# Learned estimates of DFT results for materials that may not exist

crystal; space group; system; functional; remark; result
platinum(111) grown on CZTSe(001), fit 2; -; -; ML-r2SCAN+rVV10; this method failed a lab check; W_sep 1.96 J m⁻²
indium arsenide (110) on Ca3GeO(011), fit 4; -; -; ML-r2SCAN+rVV10 with HSE06 band edges; -; VBO (film − the substrate) -0.83 eV
Fe4Te11; P-1; -; ML-r2SCAN; -; Drude plasma energy ħΩ_p 1.35 eV
TiCu on Si(111); -; -; ML-r2SCAN with HSE06 band edges; this method failed a lab check; Schottky barrier to the conduction band 0.30 eV
In (indium); I4/mmm; isolated Ni impurity; ML-r2SCAN; -; ΔH_sol (elemental solute reference) 0.95 eV
CoGa2Pr; Cmcm; (010) surface; ML-r2SCAN; -; work function Φ 2.50 eV
C16LiNb7Zr8; P-1; -; ML-r2SCAN; -; Drude plasma energy ħΩ_p 4.03 eV
MnTi(PO4)2·4H2O; P-1; -; ML-r2SCAN; -; effective mass of electrons 14.2 m_0
zinc(0001) coating on sodium chloride (110) (rock salt type); -; -; ML-r2SCAN+rVV10; this method failed a lab check; W_sep 0.37 J m⁻²
K2Sc2Ga2PtF18; P64; -; ML-r2SCAN; -; hole effective mass 33 m_0
CuZn(110) coating on Si-terminated titanium silicon carbide (0001) (312 MAX type); -; -; ML-r2SCAN+rVV10; this method failed a lab check; W_sep 2.86 J m⁻²
AuRaSbSe3; P21/m; -; ML-HSE06; -; estimated bandgap 0.93 eV
Ba(BF4)2 (barium tetrafluoroborate); C2/m; -; ML-r2SCAN; -; static ε_r 6.08
potassium niobate/calcium zirconate interface grown on AgTa0.25Nb0.75O3(001); -; -; an ML model of a dielectric-dependent hybrid + SOC; this method failed a lab check; VBO (first layer − the second layer) 0.36 eV
CoO7Zn6; R-3; -; ML-HSE06; -; static ε_r 13.5
TiAl(101) on MgTiO3(10−14) (ilmenite structure); -; -; ML-r2SCAN+rVV10 with HSE06 band edges; -; Schottky barrier to the conduction band 0.79 eV